monolayer BiOCl on Hf(10-10) / ML-r2SCAN+rVV10 / unrelaxed work of separation 3.15 J/m²
single-layer h-BN contacted by VN(100) / ML-r2SCAN+rVV10 / unrelaxed work of separation 0.41 J/m²
monolayer MoSi2N4 on Sn(100) / ML-r2SCAN+rVV10 / unrelaxed work of separation 0.32 J/m²
single-layer MoSi₂N₄ contacted by Td-MoTe₂ / ML-r2SCAN+rVV10 / unrelaxed work of separation 0.27 J/m²
single-layer Bi₂Te₃ contacted by In(101) / ML-r2SCAN+rVV10 / unrelaxed work of separation 0.46 J/m²
single-layer GeSe contacted by TaC(100) / ML-r2SCAN+rVV10 / unrelaxed work of separation 0.90 J/m²
single-layer WSSe (S side down) contacted by Cu₃Au(111) / ML-r2SCAN+rVV10 / unrelaxed work of separation 0.72 J/m²
single-layer SnS₂ contacted by Al(111) / ML-r2SCAN+rVV10 / unrelaxed work of separation 6.66 J/m²
monolayer SnSe on NiSi2(111) / ML-r2SCAN+rVV10 / unrelaxed work of separation 0.98 J/m²
monolayer MoSSe (Se side down) on graphite / ML-r2SCAN+rVV10 / unrelaxed work of separation 0.33 J/m²
single-layer SnS₂ contacted by TaSe₂ / ML-r2SCAN+rVV10 / unrelaxed work of separation 0.24 J/m²
single-layer InSe contacted by Ir(100) / ML-r2SCAN+rVV10 / unrelaxed work of separation 2.04 J/m²
single-layer ZrS₂ contacted by Y(101̄0) / ML-r2SCAN+rVV10 / unrelaxed work of separation 3.11 J/m²
single-layer α-In₂Se₃ (octahedral In down) contacted by Sn(100) / ML-r2SCAN+rVV10 / unrelaxed work of separation 0.46 J/m²
monolayer ZrS3 on Pd(110) / ML-r2SCAN+rVV10 / unrelaxed work of separation 2.25 J/m²
single-layer WSi₂N₄ contacted by Ta(111) / ML-r2SCAN+rVV10 / unrelaxed work of separation 0.53 J/m²
single-layer arsenene contacted by Pt₃Sn(111) / ML-r2SCAN+rVV10 / unrelaxed work of separation 1.51 J/m²
single-layer InSe contacted by Pd(111) / ML-r2SCAN+rVV10 / unrelaxed work of separation 1.16 J/m²
single-layer BiOI contacted by TaN(100) / ML-r2SCAN+rVV10 / unrelaxed work of separation 0.85 J/m²
monolayer WSSe (S side down) on RuAl(110) / ML-r2SCAN+rVV10 / unrelaxed work of separation 1.39 J/m²
monolayer GaS on TaN(110) / ML-r2SCAN+rVV10 / unrelaxed work of separation 2.82 J/m²
single-layer PdSe₂ contacted by MoSi₂(110) / ML-r2SCAN+rVV10 / unrelaxed work of separation 2.11 J/m²
monolayer WS2 on Sb(01-12) / ML-r2SCAN+rVV10 / unrelaxed work of separation 0.35 J/m²
single-layer GaSe contacted by HfSiS / ML-r2SCAN+rVV10 / unrelaxed work of separation 0.27 J/m²